{"compound": "Zn₁₄CuTlS₁₆", "space_group": "P4̄m2", "system": "neutral S vacancy (VS), S-rich", "method": "ML-r²SCAN", "defect formation energy [eV]": 1.88}
{"compound": "a-SiO₂/(Ho,Ta)O_x/a-HfO₂ (Ho:Ta = 50:50 in the interlayer)", "method": "ML-r²SCAN", "remark": "a learned potential made the glass; this method failed a lab check; the HfO2 is largely crystalline", "ΔV_th [V]": -0.150}
{"compound": "hexagonal CdSe (101̄0) with a fcc Au (100) overlayer", "method": "ML-r2SCAN+rVV10 with HSE06 band edges", "remark": "this method failed a lab check", "barrier height Φ_Bn [eV]": 0.34}
{"compound": "Rh2P on Ga2AsSb(001)", "method": "ML-r2SCAN with HSE06 band edges", "remark": "this method failed a lab check", "barrier height Φ_Bn [eV]": 0.15}